A fitted model's guesses for possibly hypothetical materials (not first-principles results)

We ran ML-DFT (r2SCAN) on trigonal Cs2Sc9Te12 (#162) and found that its B_0 is 33 GPa.